In place of calculations or measurements, all entries below give a machine-learned model's estimate of what the named method would yield. Some random noise has been added.

For Al(111) on Ti-ended aluminium diboride-type TiB2(0001) with O at an areal density of 5.4 nm^-2 between them (remark: not checked against measurements), surrogate r2SCAN gives the relaxed work of separation (cost per unit area of detaching the film, with the impurity on the more favourable face) as 2.07 J/m².
The surrogate HSE06 pair binding energy for F occupying one S site directly beside P on the W sublattice in bulk 2H-WS2 (remark: all defects neutral) is 2.3 eV.
Note on the B-on-Si substitution at the Si(001) face beneath a layer of RuZn3 (relaxed from COD 7007706) (remark: an idealized interface): dopant segregation energy with surrogate r2SCAN is -0.9 eV.
Note on one C atom in an interstitial position with interstitial Pt as its nearest neighbour in SiC (F-43m): pair binding energy (neutral charge states, negative if unbound) with surrogate HSE06 is about 2.6 eV.
We report the surrogate HSE06 neutral binding energy (referenced to the two isolated neutral defects, positive if pairing is favoured) for a complex of the Pt_Ga substitutional defect and a single H atom replacing N at nearest-neighbour separation in wurtzite GaN as 3.4 eV.
Modelling the SBe2V cluster in Ge (Fd-3m) with surrogate HSE06, one finds that the total binding energy (fully separated minus clustered, neutral charge states throughout) is about 3.8 eV.
This section concerns In(101) on B-ended CuAl2-type Mo2B(001) with Cr at 2/3 monolayer coverage between them (remark: this method has passed no lab check, and failed one on pairs that react), whose work of separation (relaxed separated slabs minus the joined interface, per unit area, with the impurity on its preferred side) in surrogate r2SCAN+rVV10 is 2.8 J/m².
Property: work of separation after relaxation; system: a film of Cr(110) on antifluorite-type Na2O(111) with a sheet density of 2.9e14 P atoms per cm² at the interface (remark: this method failed a lab check: a work of adhesion's change between two substrates); surrogate r2SCAN+rVV10 value: 0.90 J/m².
Result for a vacancy decorated with one Be and three Se on adjacent substitutional sites in Si (remark: all defects neutral), surrogate HSE06 level, total vacancy-dopant binding energy: about 9.5 eV.
Result for a monovacancy with one C and two Te substituted in its first shell in Si (Fd-3m), surrogate HSE06 level, total association energy (energy released when the vacancy and all dopants come together, all species neutral): 6.77 eV.
